ML estimates for real and hypothetical materials (not calculations):

* SmHfSbS5 (Amm2): ML-DFT-r2SCAN directionally averaged lattice thermal conductivity κ_l at 300 K for a monoisotopic composition (Peierls–Boltzmann equation, r2SCAN) 2.28 W/m·K
* TiMo(PO4)3 (R3c), at 300 K: ML-r2SCAN+U lattice thermal conductivity κ_l in the absence of isotopic disorder 1.55 W/m·K
* KAuS5 (Ibam, orthorhombic), temperature: 300: ML-DFT-r2SCAN directionally averaged lattice thermal conductivity κ_l at 300 K for a monoisotopic composition (Peierls–Boltzmann equation, r2SCAN) 0.60 W/m·K
* CdGaPO (R3m, rhombohedral): ML-DFT-r2SCAN directionally averaged lattice thermal conductivity κ_l at 300 K for a monoisotopic composition (Peierls–Boltzmann equation, r2SCAN) 16.1 W/m·K
* Co3VSe2S2 (Cmm2, orthorhombic): ML-DFT-r2SCAN directionally averaged lattice thermal conductivity κ_l at 300 K for a monoisotopic composition (Peierls–Boltzmann equation, r2SCAN) 6.0 W/m·K
* Sc2TaMoO6 (C2, monoclinic), at 300 K: ML-r2SCAN+U lattice thermal conductivity κ_l in the absence of isotopic disorder 10.4 W/m·K
* Ba2ZnS3 (Pnma, orthorhombic), at 300 K: ML-r2SCAN+rVV10 lattice thermal conductivity κ_l in the absence of isotopic disorder 2.19 W/m·K
* ordered ZnSe0.8S0.2 (P-1, triclinic): ML-r2SCAN+rVV10 directionally averaged lattice thermal conductivity κ_l at 300 K for a monoisotopic composition (Peierls–Boltzmann equation, r2SCAN) 12.1 W/m·K
* PdGeS4 (R-3m, rhombohedral), temperature: 300: ML-r2SCAN+rVV10 directionally averaged lattice thermal conductivity κ_l at 300 K for a monoisotopic composition (Peierls–Boltzmann equation, r2SCAN) 31.0 W/m·K
* ZnGaAl3As4Se (Cm), temperature: 300: ML-DFT-r2SCAN directionally averaged lattice thermal conductivity κ_l at 300 K for a monoisotopic composition (Peierls–Boltzmann equation, r2SCAN) 19.1 W/m·K
* As2OGe2 (C2/m, monoclinic): ML-r2SCAN+rVV10 directionally averaged lattice thermal conductivity κ_l at 300 K for a monoisotopic composition (Peierls–Boltzmann equation, r2SCAN) 11.0 W/m·K
* Mg3SeF3 (R-3), at 300 K: ML-DFT-r2SCAN lattice thermal conductivity κ_l in the absence of isotopic disorder 2.98 W/m·K
* SrSc7V7RuO33 (I41/a): ML-DFT-r2SCAN directionally averaged lattice thermal conductivity κ_l at 300 K for a monoisotopic composition (Peierls–Boltzmann equation, r2SCAN) 2.03 W/m·K
* LiMg2ReO6 (I4/m, tetragonal), at 300 K: ML-DFT-r2SCAN lattice thermal conductivity κ_l in the absence of isotopic disorder 2.68 W/m·K
* Cd2Zn2SSe3 (C2, monoclinic): ML-r2SCAN+rVV10 directionally averaged lattice thermal conductivity κ_l at 300 K for a monoisotopic composition (Peierls–Boltzmann equation, r2SCAN) 6.0 W/m·K
* Li2I3 (C2/m, monoclinic): ML-r2SCAN+rVV10 directionally averaged lattice thermal conductivity κ_l at 300 K for a monoisotopic composition (Peierls–Boltzmann equation, r2SCAN) 0.63 W/m·K
* Mg2MnAsO6 (P-1), at 300 K: ML-r2SCAN+U lattice thermal conductivity κ_l in the absence of isotopic disorder 12.2 W/m·K
* KDyTe4 (P4/nbm, tetragonal): ML-DFT-r2SCAN directionally averaged lattice thermal conductivity κ_l at 300 K for a monoisotopic composition (Peierls–Boltzmann equation, r2SCAN) 1.26 W/m·K
* H26C20BrN8ClO6 (P-1, triclinic): ML-DFT-r2SCAN directionally averaged lattice thermal conductivity κ_l at 300 K for a monoisotopic composition (Peierls–Boltzmann equation, r2SCAN) 1.14 W/m·K
* SrCa2Se2S (Immm): ML-r2SCAN+rVV10 directionally averaged lattice thermal conductivity κ_l at 300 K for a monoisotopic composition (Peierls–Boltzmann equation, r2SCAN) 8.7 W/m·K
* ordered BeSe0.25S0.75 (Pmn21, orthorhombic), at 300 K: ML-DFT-r2SCAN lattice thermal conductivity κ_l in the absence of isotopic disorder 60 W/m·K
* K2ZnZrSe4 (Cm, monoclinic), temperature: 300: ML-r2SCAN+rVV10 directionally averaged lattice thermal conductivity κ_l at 300 K for a monoisotopic composition (Peierls–Boltzmann equation, r2SCAN) 1.10 W/m·K
* CaIr4S9 (C2, monoclinic), at 300 K: ML-DFT-r2SCAN lattice thermal conductivity κ_l in the absence of isotopic disorder 3.3 W/m·K
* PbSnO3 (P63mc, hexagonal), at 300 K: ML-r2SCAN+U lattice thermal conductivity κ_l in the absence of isotopic disorder 7.1 W/m·K